Surrogate-model predictions

When the complex formed by beryllium at a substitutional site and beryllium at a substitutional site in cubic diamond (C) is calculated with estimated HSE06, the complex binding energy (isolated defects minus complex) for neutral pair from neutral constituents is 4.23 eV.